Machine-learning estimates, not calculations

TiAl (101) in contact with NbB (010) by ML-predicted r2SCAN+rVV10 (remark: this method has passed no lab check, and failed one on pairs that react) -> W_sep 4 J/m^2
K (100) (Im-3m) on top of VRh3 (100) (Pm-3m) by ML-predicted r2SCAN+rVV10 -> W_sep 1.32 J/m^2
Y2C3 (100) (I-43d) on top of Sr3As4 (110) (Fdd2) by ML-predicted r2SCAN+rVV10 (remark: this method failed a lab check: work of separation) -> W_sep 1.34 J/m^2
SrSn (010) (Cmcm) on top of TaNi3 (100) (Pmmn) by ML-predicted r2SCAN+rVV10 -> W_sep 1.94 J/m^2
Pt2Si (112) (I4/mmm) on top of PrOCl (001) (P4/nmm) by ML-predicted r2SCAN+rVV10 (remark: this method failed a lab check: work of separation) -> W_sep 0.45 J/m^2
LuRh2 (111) (Fd-3m) on top of ZnCN2 (100) (I-42d) by ML-predicted r2SCAN+rVV10 (remark: this method failed a lab check: work of separation) -> W_sep 2.16 J/m^2
TiAl (101) (P4/mmm) on top of TiSi (110) (Pnma) by ML-predicted r2SCAN+rVV10 -> W_sep 3.05 J/m^2
P-6m2 TaN(10-10) on I4/mmm Pr2O2Te(101) by ML-predicted r2SCAN+rVV10 (remark: this method failed a lab check: work of separation) -> W_sep 0.89 J/m^2
Pb2ZrTiO6 (100) (I4mm) [perovskite (110)] on top of Ge (100) (Fd-3m) by ML-predicted r2SCAN+rVV10 -> W_sep 1.17 J/m^2
Nb3Au (111) (Pm-3n) on top of Bi3Se4 (0001) (R-3m) by ML-predicted r2SCAN+rVV10 -> W_sep 3 J/m^2
BaF2 (110) (Fm-3m) on top of Ca2Si (011) (Pnma) by ML-predicted r2SCAN+rVV10 -> W_sep 1.05 J/m^2
NdTe (100) (Fm-3m) on top of CdS (11-20) (P63mc) by ML-predicted r2SCAN+rVV10 (remark: this method failed a lab check: work of separation) -> W_sep 0.76 J/m^2
PtSi (101) (Pnma) on top of Ge2Sb2Te5 (0001) (P-3m1) by ML-predicted r2SCAN+rVV10 (remark: this method failed a lab check: work of separation) -> W_sep 0.93 J/m^2
SrPd2 (110) (Fd-3m) on top of LaPt2 (110) (Fd-3m) by ML-predicted r2SCAN+rVV10 -> W_sep 3.23 J/m^2
Ni (001) in contact with Mo2C (101) by ML-predicted r2SCAN+rVV10 (remark: this method has passed no lab check, and failed one on pairs that react) -> W_sep 4.26 J/m^2
BeS (100) (F-43m) on top of OsAl2 (001) (I4/mmm) by ML-predicted r2SCAN+rVV10 -> W_sep 1.44 J/m^2
LaRu2 (111) (Fd-3m) on top of SrF2 (111) (Fm-3m) by ML-predicted r2SCAN+rVV10 (remark: this method failed a lab check: work of separation) -> W_sep 0.6 J/m^2
Pm-3m Ni3Si(111) on P63/mmc Co(10-10) by ML-predicted r2SCAN+rVV10 -> W_sep 4 J/m^2
Zr (0001) (P63/mmc) on top of Zr2Ni (101) (I4/mcm) by ML-predicted r2SCAN+rVV10 -> W_sep 3.28 J/m^2
I-43m Pd16S7(110) on F-43m CdSe(110) by ML-predicted r2SCAN+rVV10 (remark: this method failed a lab check: work of separation) -> W_sep 1.31 J/m^2
MoO2 (10-1) (P21/c) on top of MnAl (201) (P4/mmm) by ML-predicted r2SCAN+rVV10 -> W_sep 2.25 J/m^2
PrHg (111) (Pm-3m) on top of TaIr3 (100) (Pm-3m) by ML-predicted r2SCAN+rVV10 -> W_sep 3.76 J/m^2
Pm-3m ErMg(100) on I4/mmm In(101) by ML-predicted r2SCAN+rVV10 -> W_sep 2.31 J/m^2
Fm-3m Pt(111) on I4/mcm W5Si3(110) by ML-predicted r2SCAN+rVV10 -> W_sep 5.17 J/m^2